Estimated by a model fitted to DFT

Crystal & Functional & Remark & Work of separation [J/m2] \\
\hline
Nb4AlC3(0001) [P6_3/mmc]/PtSn(10-10) [P6_3/mmc] stack & ML-r2SCAN+rVV10 & - & 3.05 \\
GaP(110) [F-43m]/BaB2Se6(001) [Cmce] stack & ML-r2SCAN+rVV10 & - & 0.29 \\
P6/mmm NbAu2(10-10) on Pm-3m TbZn(100) & ML-r2SCAN+rVV10 & - & 3.68 \\
ScAl3(100) [Pm-3m]/Cu3Al(001) [Pmmn] stack & ML-r2SCAN+rVV10 & - & 2.78 \\
KBr(100) [Fm-3m]/Ag2SiO3(001) [P2_12_12_1] stack & ML-r2SCAN+rVV10 & - & 0.57 \\
LiGa(100) [Fd-3m]/IrGe4(10-11) [P3_121] stack & ML-r2SCAN+rVV10 & - & 1.74 \\
TiO2(112) [I4_1/amd]/Gd3NbO7(010) [Cmcm] stack & ML-r2SCAN+rVV10 & - & 1.72 \\
SrSn(010) [Cmcm]/Ba2Bi2O5(10-1) [P2_1/c] stack & ML-r2SCAN+rVV10 & this method failed a lab check: work of separation & 0.83 \\
P4/mmm TiAl(110) on P-3m1 Mg3Sb2(01-11) & ML-r2SCAN+rVV10 & this method failed a lab check: work of separation & 1.32 \\
Pt2Si(112) [I4/mmm]/PtGe2(010) [Pnnm] stack & ML-r2SCAN+rVV10 & - & 2.41 \\
NbN(100) [Fm-3m]/BiInO3(110) [Pna2_1] stack & ML-r2SCAN+rVV10 & this method failed a lab check: work of separation & 1.45 \\
P63/mmc Zr(0001) on Pm-3m TmIn3(110) & ML-r2SCAN+rVV10 & - & 2.68 \\
Fd-3m LaRu2(111) on Fm-3m Rb2Te(111) & ML-r2SCAN+rVV10 & this method failed a lab check: work of separation & 0.48 \\
NbGe2(10-11) [P6_222]/YCu5(10-10) [P6/mmm] stack & ML-r2SCAN+rVV10 & - & 2.63 \\
I4/mcm Zr2Ni(101) on Fm-3m CoSi2(110) & ML-r2SCAN+rVV10 & - & 3.96 \\
Hf(10-10) [P6_3/mmc]/SrCaSi(001) [Pnma] stack & ML-r2SCAN+rVV10 & this method failed a lab check: work of separation & 1.75 \\